compound, symmetry, method, surface energy γ [J/m²]
Ba2Ni (110), "I4/mcm, no. 140", ML-r²SCAN, 0.31